Estimates for ideal, clean interfaces

compound  method  work of separation per unit area [J m-2]
P4/nmm CaHBr(001) on P43212 Cu2S(101)  surrogate r²SCAN+rVV10  0.28